Ba2AuPt3Sn4 (space group P-4m2) was studied in ML-r²SCAN, where its CIELAB lightness L* equals 82.

Within ML-r²SCAN, Zr3Ni4P4 (space group Immm) is found to have a CIELAB lightness L* of 74.

Within ML-r²SCAN, Ag2Al5Ni4SrU (space group P4/mmm) is found to have a CIELAB lightness L* of 78.

Within ML-r²SCAN, Cu8Pd2Zn (space group P-1) is found to have a CIELAB lightness L* of 84.

Within ML-r²SCAN, La3Zn2Ge4 (space group C2/m) is found to have a CIELAB lightness L* of 75.

Within ML-r²SCAN, CrGa11Hf6Mn2 (space group P21/c) is found to have a CIELAB lightness L* of 77.

Within ML-r²SCAN, Zr2TiIn (space group C2/m) is found to have a CIELAB lightness L* of 79.

Al6NbZr (space group P4/mmm) was studied in ML-r²SCAN+rVV10, where its CIELAB lightness L* equals 77.